Surrogate-model predictions for materials that may not exist.

Calculations on Sr4Zn3Al (Pmm2) with ML-r²SCAN yield a Drude plasma frequency of 3.2 eV.
Calculations on NbFe₂Au₇ (P4mm) with ML-r²SCAN yield a Drude plasma frequency of 4.0 eV.
With ML-r²SCAN, we obtain for Ni₂CuIn (P3m1) a Drude plasma frequency of 5.8 eV.
Calculations on SrY2Ag3 (P4/mmm) with ML-r²SCAN yield a Drude plasma frequency of 4.5 eV.
Calculations on Sc₃WC₃ (Cmcm) with ML-r²SCAN yield a Drude plasma frequency of 2.5 eV.
Calculations on ZnAl (P-4c2) with ML-r2SCAN+rVV10, from the Fermi surface yield an average Drude plasma frequency of 9.8 eV.
Calculations on CaAg₂In₅ (Immm) with ML-r²SCAN yield a Drude plasma frequency of 5.3 eV.
Calculations on ZrPd₅ (P6̄2m) with ML-r²SCAN yield a Drude plasma frequency of 4.0 eV.